# Machine-learning estimates for real and hypothetical materials

## Zr on AlGaSb2(110)
ML-r2SCAN results
interfacial energy: -0.55 J m⁻²

## Nb3Ga2/CdTe(001) interface
ML-r2SCAN results
interfacial energy: 0.95 J m⁻²

## ZrCu5/N-terminated diamond(110) interface
ML-r2SCAN results
interfacial energy: 4.68 J m⁻²

## MgPd/GaSb(100) interface
ML-r2SCAN results
interfacial energy: 0.47 J m⁻²

## NbPtSi/Si(111) interface
ML-r2SCAN results
interfacial energy: 0.91 J m⁻²

## MgEr on InP(001)
ML-r2SCAN results
interfacial energy: -1.91 J m⁻²

## ScRu/β-Ga2O3(001) interface
ML-r2SCAN results
interfacial energy: -2.19 J m⁻²

## Y2Au/Si(100) interface, with Te segregated at the interface
ML-r2SCAN results
interfacial energy: -0.52 J m⁻²

## V2C/ZnSe(110) interface
ML-r2SCAN results
interfacial energy: 1.52 J m⁻²

## AuGa2/AlGaN2(000-1) interface
ML-r2SCAN results
interfacial energy: 1.56 J m⁻²

## HfRu/InP(100) interface
ML-r2SCAN results
interfacial energy: 0.61 J m⁻²

## MoP/Si(100) interface, with Er segregated at the interface
ML-r2SCAN results
interfacial energy: 0.82 J m⁻²